Surrogate-model predictions

{"formula": "I4/m Hf5Te4(110) on Pnma Cd2GeAs4(001)", "xc": "ML-predicted r²SCAN+rVV10", "remark": "this method failed a lab check: work of separation", "ideal work of separation [J/m²]": 1}
{"formula": "L12 Ni₃Si(110)/cubic Mo₃Ge(100) interface", "xc": "ML-predicted r²SCAN+rVV10", "ideal work of separation [J/m²]": 5}
{"formula": "trigonal HfTe₂(0001)/cubic ZnGa₂O₄(110) interface", "xc": "ML-predicted r²SCAN+rVV10", "remark": "this method failed a lab check: work of separation", "ideal work of separation [J/m²]": 0.3}
{"formula": "Fm-3m Th(100) on Im-3m Ta(100)", "xc": "ML-predicted r²SCAN+rVV10", "ideal work of separation [J/m²]": 3.1}
{"formula": "CsCl-type HoMg(110)/cubic BaZrO₃(110) interface", "xc": "ML-predicted r²SCAN+rVV10", "remark": "this method failed a lab check: work of separation", "ideal work of separation [J/m²]": 1.7}
{"formula": "rhombohedral Pt₃Te₄(0001)/L-Mg₂NF(001) interface", "xc": "ML-predicted r²SCAN+rVV10", "remark": "this method failed a lab check: work of separation", "ideal work of separation [J/m²]": 0.5}
{"formula": "hexagonal LaCu₂(0001)/NaCl-type PaN(111) interface", "xc": "ML-predicted r²SCAN+rVV10", "ideal work of separation [J/m²]": 3.1}
{"formula": "InSe(0001) (P6̄m2)/rhombohedral KYS₂(0001) interface", "xc": "ML-predicted r²SCAN+rVV10", "ideal work of separation [J/m²]": 0.2}
{"formula": "L12 NbRh₃(100)/cubic Co₂MnGa(100) interface", "xc": "ML-predicted r²SCAN+rVV10", "ideal work of separation [J/m²]": 5.9}
{"formula": "Pm-3m TmIn3(110) on Pm-3m ScPt(110)", "xc": "ML-predicted r²SCAN+rVV10", "ideal work of separation [J/m²]": 2.3}
{"formula": "Cu3Au-type NbIr₃(100)/rhombohedral LiPb(101̄1) interface", "xc": "ML-predicted r²SCAN+rVV10", "ideal work of separation [J/m²]": 3}
{"formula": "body-centered cubic K(110)/H-phase Ti₂AlN(0001) interface", "xc": "ML-predicted r²SCAN+rVV10", "ideal work of separation [J/m²]": 1}
{"formula": "orthorhombic LaRh(111)/orthorhombic PtGe₂(010) interface", "xc": "ML-predicted r²SCAN+rVV10", "ideal work of separation [J/m²]": 2.5}
{"formula": "rhombohedral Y₂C(0001)/zircon TbVO₄(100) interface", "xc": "ML-predicted r²SCAN+rVV10", "remark": "this method failed a lab check: work of separation", "ideal work of separation [J/m²]": 2.5}
{"formula": "body-centered cubic Ta(100)/cubic Nb₃Pt(100) interface", "xc": "ML-predicted r²SCAN+rVV10", "ideal work of separation [J/m²]": 4.6}
{"formula": "tetragonal Ag₄SiO₄(101)/rhombohedral GeSb₂Te₄(0001) interface", "xc": "ML-predicted r²SCAN+rVV10", "ideal work of separation [J/m²]": 0.8}